Properties predicted by machine learning for real and hypothetical materials (not calculations):

ML-r2SCAN+rVV10 with HSE06 band edges run on CdBeSe2 (Pmn21), interstitial Cd, in the growth that favours it most (remark: further charges may be stable) finished: ΔEf(q = -1) with the Fermi energy at the VBM = 5.57 eV